Surrogate-model predictions

Task: estimate the ML-r2SCAN+rVV10 result for rhombohedral CuAlO₂(011̄2) grown on Cu₂CdGeSe₄(001).
Answer: ideal work of separation 0.59 J m⁻²

Q: What does ML-r2SCAN+rVV10 give for Fm-3m SrS(100) on Im-3 IrAs3(100)?
A: The ideal work of separation is 0.46 J m⁻².